Predictions of a model fitted to DFT for materials that may not exist (not calculations)

1. ScAl8Si8Ag10AuO36 (space group P-1), Ag_Al + Al_Ag antisite pair, charge: 0: ML-r²SCAN energy required to interchange two atoms on nearby lattice sites 2.54 eV
2. Y (space group I4_1/amd), dilute-limit Cu incorporation: ML-r²SCAN solution energy E_sol (elemental solute reference) 0.33 eV
3. BTbO3 on top of GaN: ML-r2SCAN with hybrid band edges (remark: a learned potential made the glass; this method failed a lab check; 4f levels left out) conduction band offset (BTbO3 minus GaN) 2.72 eV
4. Al2N (space group P6_3/mmc): ML-r²SCAN bulk elastic modulus 145 GPa
5. R-3m PtCoO2(0001) on Pnma Ba3GeO(010): ML-r2SCAN+rVV10 (remark: this method failed a lab check) W_sep 2.77 J m⁻²
6. YOF (space group P2): ML-HSE06 electronic dielectric constant 3.01
7. Hf6InCuB10 (space group P-6m2): ML-PBEsol + SOC intrinsic resistivity at 300 K 19.0 μΩ cm
8. IrGe2 (11-1) (space group P2_1/c): ML-r²SCAN E_vac − EF 4.69 eV
9. SrMgRh (space group Pnma), V_Sr^{×}, Sr-rich: ML-r²SCAN formation energy E_f 2.36 eV
10. KBa4S5 (101) (space group C2/m): ML-r2SCAN+rVV10 E_vac − EF 4.22 eV
11. bilayer (IO)2SO4: ML-r2SCAN+rVV10 (remark: this method failed a lab check) work of separation W_sep 0.266 J m⁻²
12. Al15IrSe16S8 (space group Cm): ML-r2SCANh predicted band-gap energy 2.43 eV
13. Pna21 BiInO3(010) on Fd-3m ZnGa2O4(110): ML-r2SCAN+rVV10 (remark: this method failed a lab check) W_sep 2.34 J m⁻²
14. Fm-3m Pt (111) deposited on P2/c YTaO4 (001): ML-r2SCAN+rVV10 (remark: this method failed a lab check) W_sep 1.20 J m⁻²
15. PdSi (space group Pm-3m): ML-r²SCAN intrinsic resistivity at 300 K 25.2 μΩ cm
16. Cr3W on amorphous Al2O3: ML-r²SCAN (remark: a learned potential made the glass; this method failed a lab check) effective metal work function 4.06 eV
17. Gd7YO12 (space group I2_12_12_1), Gd_Y + Y_Gd antisite pair, charge: 0: ML-r²SCAN energy required to interchange two atoms on nearby lattice sites -0.03 eV
18. Be3Sb on amorphous HfO2 with 7 O/nm² between them: ML-r²SCAN (remark: a learned potential made the glass) unrelaxed work of adhesion 3.77 J m⁻²
19. Sc5Si3 on a Si (100) substrate, with interfacial N: ML-r²SCAN interfacial energy 0.21 J m⁻²
20. Ta (space group Im-3m), dilute-limit Ru incorporation: ML-r²SCAN solution energy E_sol (elemental solute reference) -1.34 eV
21. K7LuPbF12 (space group C2/c): ML-DD-r2SCANH with spin-orbit coupling predicted band-gap energy 8.92 eV
22. TiVRhAl (space group P2_1): ML-r²SCAN heat of formation -0.69 eV per atom
23. Ta10GeRh2S22 (space group P2/m): ML-r²SCAN G-modulus 33.1 GPa
24. BeInGaSe4 (space group I-4), H_i: ML-DD-RSH-CAM (remark: further charges may be stable) donor level (1+/0) above Ev 2.10 eV